Machine-learning estimates, not calculations

crystal; method; remark; work of separation [J/m²]
La(001) on SrO(110) (rock salt structure); surrogate r2SCAN+rVV10; this method failed a lab check: a work of adhesion's change between two substrates; 1.51
ScPt3(100) (Pm-3m)/KSnAs(10-10) (P63mc) stack; surrogate r2SCAN+rVV10; this method failed a lab check: work of separation; 1.87
Sr2ZnN2(001) (I4/mmm)/MgS(100) (Fm-3m) stack; surrogate r2SCAN+rVV10; -; 0.91
NbB(111) (Cmcm)/SrSe(100) (Fm-3m) stack; surrogate r2SCAN+rVV10; this method failed a lab check: work of separation; 1.16
Hf3Te2(001) (I4/mmm)/MoB(001) (I41/amd) stack; surrogate r2SCAN+rVV10; -; 0.7
AcH2(111) (Fm-3m)/BiI3(01-12) (R-3) stack; surrogate r2SCAN+rVV10; this method failed a lab check: work of separation; 1.49
NiS(11-20) (R3m)/BaTiO3(010) (Amm2) stack; surrogate r2SCAN+rVV10; this method failed a lab check: work of separation; 0.57
Cu3Al(001) (Pmmn)/Mg2NF(001) (I41/amd) stack; surrogate r2SCAN+rVV10; this method failed a lab check: work of separation; 1.31